Formula  Space group  Case  Method  Ionization energy [eV]
Mg2SbN3(100)  Cmc2_1  from the bulk band edges  ML-HSE  5.52
FrCr5Se8  C2/m  (20-1) surface, from the bulk band edges  ML-HSE  4.39
GaLuO3(010)  Pna2_1  from the bulk band edges  ML-HSE  8.29
Ba6Sc3RhO12(1-10)  P-1  from the bulk band edges  ML-r²SCAN  2.93
CdGaPS  R3m  (01-18) surface, from the bulk band edges  ML-r²SCAN  5.78
Sr4P2O(001)  Cmce  from the bulk band edges  ML-r2SCAN+rVV10  3.06
YCl3(001)  Cmcm  from the bulk band edges  ML-r2SCAN+rVV10  8.11
Sr4IrO6  R-3c  (11-20) surface, from the bulk band edges  ML-HSE  3.24
YTaO4  P2/c  (010) surface, from the bulk band edges  ML-r²SCAN  7.98
FeS(0001)  R-3m  from the bulk band edges  ML-r2SCAN+rVV10  5.45
Rb2Li3Ta3O15  P1  (010) surface, from the bulk band edges  ML-HSE  5.75
Ba2FeTlS5  Pnma  (100) surface, from the bulk band edges  ML-r2SCAN+rVV10  5.54